Neither calculated nor measured, every value below is a machine-learned model's estimate of what the named method would find. Some random noise has been added.

If you need the work of separation after relaxation for an overlayer of Ag(001) on Si-ended A15-type V3Si(111) with P at a coverage of 2/3 ML at the buried interface (remark: this method has passed no lab check, and failed one on pairs that react), ML-estimated r2SCAN+rVV10 gives 1.30 J/m2.
ML-estimated HSE06 puts the attachment energy (one extra neutral interstitial joining a neutral cluster, positive if bound) for the defect in Si made by adding the F interstitial to the dopant-decorated vacancy Ga2V at 2.8 eV.
Applied to a complex of one vacancy and two P on adjoining lattice sites in Ge (Fd-3m), ML-estimated HSE06 gives the full dissociation energy (cost of separating the cluster into a vacancy and individual dopants, all neutral) as about 2.7 eV.
The pairwise binding energy obtained with ML-estimated HSE06 for the nearest-neighbour configuration of Cu at an interstitial site and O substituting for Si in SiGe, ordered as zinc blende (the real alloy is random) (remark: all defects neutral) is 1.7 eV.
What does ML-estimated r2SCAN give for the interface segregation energy of B substituting for Si at the interface of K on SiGe(110) (remark: an idealized interface)? about -0.70 eV.
In the case of a vacant site bordered by four S in substitutional positions in germanium after capturing the Cl interstitial, the interstitial detachment energy (cost of moving the added interstitial far from the cluster, all species neutral) from ML-estimated HSE06 is about 2.2 eV.
The relaxed separation work obtained with ML-estimated r2SCAN+rVV10 for the Cr(110)/Ti-ended Mn5Si3-type Ti5Si3(0001) interface with Si impurities at 1.0e15 cm⁻² (remark: this method has passed no lab check, and failed one on pairs that react) is 3.3 J/m2.
In the case of the 1NN complex of Br occupying one Si site with Mg substituting for Si in SiGe (F-43m), the binding energy (neutral pair relative to its separate neutral parts, positive if bound) from ML-estimated HSE06 is 1.39 eV.
The ML-estimated r2SCAN+rVV10 prediction for the work of adhesion (energy per area to part the interface into relaxed surfaces, leaving the impurity where the energy is lower) of the Cr(110)/HfO2(111) (baddeleyite structure) interface after the addition of Cl impurities at 1.4e15 cm⁻² (remark: this method failed a lab check: a work of adhesion's change between two substrates) is about 0.53 J/m2.
The ML-estimated r2SCAN result for the interfacial segregation energy (energy at the preferred interface site, taking the semiconductor interior as zero) of a substitutional N atom at the Ir2Si (Co2Si type)/Ge(111) interface (remark: an idealized interface) is about -1.8 eV.
As for one Sc atom in an interstitial position sitting between the NiZn film and the Si(001) surface (remark: an idealized interface), the interface segregation energy with ML-estimated r2SCAN comes out at about -2.8 eV.
